# ML estimates (not calculations)

With ML-r2SCAN, we obtain for trigonal SrCa(SO4)2 (P-3) a m_e* of 0.58 m_0.
With ML-r2SCAN+rVV10, we obtain for R-3m PtCoO2(01-12) on F-43m GaN(111)A (remark: this method failed a lab check) a work per unit area to separate the interface into two free surfaces of 2.41 J/m2.